Properties predicted by machine learning (not simulated directly)

ML-r²SCAN+rVV10 with HSE06 band edges gives the Nb2C(100) [Pnma]/HfSiO4(101) [I4_1/amd] interface, coincidence cell 3 (remark: this method failed a lab check) an n-type barrier height of 2.71 eV.

ML-r²SCAN predicts that PaGe3 (space group Pm-3m, No. 221) has a mean linear CTE at 300 K of 14.8 ppm/°C.

ML-r²SCAN gives PtNbS (space group P2_13, No. 198) a mean linear CTE at 300 K of 8.0 ppm/°C.

ML-r²SCAN gives Y2Zn13Ni2AgMo (space group P2/m, No. 10) a shear elastic modulus of 47.7 GPa.

ML-RPBE predicts that a (0001)-oriented Ca3Ni7C2 surface (space group R-3m, No. 166) has an adsorption energy of atomic oxygen at the GGA-RPBE level of -0.95 eV.

ML-r²SCAN with HSE06 band edges gives the diamond(100)–HfSn interface (remark: this method failed a lab check) an n-type barrier height of 3.87 eV.

ML-r²SCAN+rVV10 gives the (112) surface of Ru3Ga2Sb5 (space group I4/mmm) an electron work function of 4.58 eV.

ML-r²SCAN+rVV10 gives P21/m NbSe3(10-2) on R-3m KYS2(0001) (remark: this method failed a lab check) a work of separation W_sep of 0.31 J/m².

ML-r²SCAN+rVV10 gives MgTiO3(0001) [R-3]/SrTl(110) [Pm-3m] (remark: this method failed a lab check) a work of separation W_sep of 1.53 J/m².

ML-r²SCAN with HSE06 band edges gives Ge_As in CuAl3As2Se2 (space group P-4m2, No. 115) (remark: further charges may be stable) an acceptor level (1−/0) above Ev of 0.47 eV.

ML-r²SCAN+rVV10 with HSE06 band edges predicts that monolayer MoTe2 on Ag(110) (remark: this method failed a lab check) has an n-type barrier height of 0.40 eV.

ML-r²SCAN+rVV10 predicts that a (10-1)-oriented BaSnO3 surface (space group P2_1/c, No. 14) (from the bulk band edges) has an ionization energy of 5.61 eV.